Read every value below as a machine-learned estimate of what the stated method would give, not as a calculation or measurement. Some random noise has been added.

Property: segregation energy (dopant energy at the best interface site minus that inside the semiconductor); system: an interstitial Ru atom at the interface of IrGe (MnP type) on SiGe(110) (remark: an idealized interface); ML-r2SCAN value: about -2.5 eV.
In the case of Sn on the Si sublattice at the interface of Hf on Si(001) (remark: an idealized interface), the segregation energy (dopant energy at the best interface site minus that inside the semiconductor) from ML-r2SCAN is -0.4 eV.
Based on ML-r2SCAN, the segregation energy (final minus initial energy as the dopant leaves the semiconductor interior for the best interface site) for the Zn interstitial sitting between the Co (hcp) film and the SiGe(110) surface (remark: an idealized interface) is estimated at -2.2 eV.
ML-r2SCAN predicts the interfacial segregation energy for LaCu2 on Ge(110) with Hf at an interstitial site at the interface (remark: an idealized interface) to be about -2.67 eV.
Note that the ML-r2SCAN best-site segregation energy for an interstitial Cu atom sitting between the Hf3Si2 film and the Si(001) surface (remark: an idealized interface) is about -1.28 eV.
Our ML-r2SCAN estimate of the interface segregation energy (lowest-energy interface site minus semiconductor bulk site) for Cl at an interstitial site where amorphous CaO meets Si(001) (remark: an idealized interface; a learned potential made the glass) is about -6.5 eV.
[ML-r2SCAN] The bulk-to-interface segregation energy for As occupying one Si site at the Si(001) face beneath a layer of Sc (remark: an idealized interface) is -1.4 eV.
Evaluating the segregation energy (final minus initial energy as the dopant leaves the semiconductor interior for the best interface site) for an extra Mo atom between lattice sites sitting between the TiPt3 film and the Si(001) surface (remark: an idealized interface) with ML-r2SCAN gives -1.3 eV.
If you need the segregation energy (final minus initial energy as the dopant leaves the semiconductor interior for the best interface site) for the V3Si (A15)/Si(110) interface with one Ru atom in an interstitial position (remark: an idealized interface), ML-r2SCAN gives -2.39 eV.
What does ML-r2SCAN give for the solute segregation energy (energy with the dopant at its preferred interface site less that with it in the semiconductor) of C substituting for Si at the interface between Ru and Si(111) (remark: an idealized interface)? about -0.9 eV.
